Machine-learning estimates, not calculations

{"compound": "cubic LaS(100) deposited on tetragonal Sn(110)", "method": "ML-predicted r2SCAN+rVV10", "interfacial work of separation [J m-2]": 1.26}
{"compound": "Cm ScAl3N4(010) [wurtzite (11-20)] on R-3m Ba3P2O8(0001)", "method": "ML-predicted r2SCAN+rVV10", "interfacial work of separation [J m-2]": 0.76}
{"compound": "tetragonal Ti5Si4(101) deposited on orthorhombic Ag2BaSnS4(001)", "method": "ML-predicted r2SCAN+rVV10", "remark": "this method failed a lab check: work of separation", "interfacial work of separation [J m-2]": 2.3}
{"compound": "Pm-3m HfIr3(111) on R-3m PtCoO2(0001)", "method": "ML-predicted r2SCAN+rVV10", "interfacial work of separation [J m-2]": 6.41}
{"compound": "tetragonal BaCu2O2(100) deposited on orthorhombic PdF4(100)", "method": "ML-predicted r2SCAN+rVV10", "interfacial work of separation [J m-2]": 3.36}
{"compound": "rhombohedral NiS(11-20) deposited on cubic AgBr(100)", "method": "ML-predicted r2SCAN+rVV10", "remark": "this method failed a lab check: work of separation", "interfacial work of separation [J m-2]": 0.58}
{"compound": "I4/mmm TaNi2(112) on I4/mmm In(110)", "method": "ML-predicted r2SCAN+rVV10", "interfacial work of separation [J m-2]": 2.88}
{"compound": "antifluorite Ir2P(100) deposited on tetragonal Hf3Si2(111)", "method": "ML-predicted r2SCAN+rVV10", "interfacial work of separation [J m-2]": 5.89}
{"compound": "trigonal Ta2C(01-11) deposited on cubic LaS(100)", "method": "ML-predicted r2SCAN+rVV10", "interfacial work of separation [J m-2]": 1.74}
{"compound": "orthorhombic CoGe2(110) deposited on rhombohedral Y2C(10-14)", "method": "ML-predicted r2SCAN+rVV10", "interfacial work of separation [J m-2]": 2.59}
{"compound": "orthorhombic Ta5B6(010) deposited on tetragonal Mo2B(101)", "method": "ML-predicted r2SCAN+rVV10", "interfacial work of separation [J m-2]": 5.76}
{"compound": "hexagonal TaB2(10-11) deposited on orthorhombic ScGe2(010)", "method": "ML-predicted r2SCAN+rVV10", "interfacial work of separation [J m-2]": 2.27}